Rough figures, taken from calculations and perturbed at random.

[approximate r²SCAN+rVV10 with HSE06 band edges] The p-type Schottky barrier height for I4/mmm VNi3(101) on Pnma CuSbS2(001) (remark: this method failed a lab check: a barrier's change between two metals on one substrate) is about 1.28 eV.
If approximate r²SCAN+rVV10 with HSE06 band edges is used for P42/mnm MgF2(100) on top of Fm-3m ZrO2(111), the resulting valence band offset of MgF2 with respect to ZrO2 is about -3.08 eV.
Using approximate r²SCAN+rVV10 with HSE06 band edges, we find that the valence band offset of MoO3 with respect to PbI2 for the 2D heterostructure PbI2/MoO3 (remark: unreliable, as it has next to no gap; this method failed a lab check: barrier for holes) is -2.50 eV.
As for F on O's site next to a vacancy of O in Si2N2O (Cmc21), the binding energy of the complex (positive = bound) for F_O^• + V_O^•• -> (F_O–V_O)^••• with approximate PBE0 comes out at about -0.35 eV.
Q: What is the approximate r²SCAN with HSE06 band edges p-type Schottky barrier height for WC on Si(001) (remark: this method failed its lab check)? A: about 0.74 eV.
Within the approximate r²SCAN+rVV10 with HSE06 band edges approximation, the conduction band offset of SiO2 with respect to LiBr for I-42d SiO2(001) on top of Fm-3m LiBr(100) takes the value -0.4 eV.
For the binding energy of the complex (positive = bound) for Al_Ga^× + F_O^• -> (Al_Ga–F_O)^• for a fluorine–aluminum defect pair (F_O–Al_Ga) in monoclinic InGaZnO4 (No. 10, compositionally ordered alloy), the approximate DFT-r2SCAN value is about 0.2 eV.
For In0.4375Al0.5625P/Al0.875Ga0.125As on GaAs(110), the valence band offset of In0.4375Al0.5625P with respect to Al0.875Ga0.125As expected from approximate HSE06 + spin-orbit coupling is -0.29 eV.
Within approximate DFT-HSE06, the metastable (+1/0) thermodynamic transition level below the conduction band edge for Si on Hf's site next to Ta on Hf's site in HfZrO4 (Pc, an ordered alloy) comes to 0.3 eV.
System: a vacancy–nitrogen defect pair (V_O–N_O) in baddeleyite-type HfO2; functional: approximate DFT-r2SCAN; metastable (+2/+1) thermodynamic transition level above the valence band edge: about 0.42 eV.
Based on approximate DFT-r2SCAN, the segregation energy from bulk Si0.5Ge0.5 for O as an interstitial at the interface of Si0.5Ge0.5 on Si(111) (0.65×10¹⁴ per cm²) (remark: the alloy is an ordered stand-in) is estimated at 0.0 eV.
Evaluating the (+1/-1) thermodynamic transition level above the valence band edge for Ga on Mg's site in MgO (Fm-3m) with approximate PBE0 gives about 5.93 eV.
For Mg on Ga's site next to a vacancy of N in wurtzite GaN (P63mc), approximate DFT-r2SCAN gives the lowest energy found relative to the nearest-neighbour configuration for defects 3.23 Å apart in charge state +2 as 0.5 eV.
The value we adopt for the approximate DFT-HSE06 impurity energy at the interface relative to the Si interior of Be in place of Ge or Si at the interface of Ge on Si(001) (1.69×10¹⁴ per cm²) is -1.08 eV.
According to approximate DFT-r2SCAN, the binding energy of the complex (positive = bound) for Ga_Hf′ + Sr_Hf′′ -> (Ga_Hf–Sr_Hf)′′′ for a strontium–gallium defect pair (Sr_Hf–Ga_Hf) in monoclinic HfZrO4 (No. 7, compositionally ordered alloy) equals about -0.35 eV.
Evaluating the segregation energy from bulk Si0.75Ge0.25 for Br in an interfacial interstitial site of the Si0.75Ge0.25/Si(001) heterostructure (areal density 0.84 × 10¹⁴ cm⁻²) (remark: the alloy is an ordered stand-in) with approximate DFT-r2SCAN gives about -0.01 eV.
In the case of Be in place of Si at the interface of GaP on Si(001) (1.69×10¹⁴ per cm²), the impurity energy at the interface relative to the Si interior from approximate DFT-HSE06 is about -1.2 eV.
Approximate DFT-r2SCAN predicts the binding energy of the complex (positive = bound) for Nb_Hf^× + H_i′ -> (Nb_Hf–H_i)′ for Nb on Hf's site next to interstitial H in monoclinic HfO2 (P21/c) to be 0.51 eV.
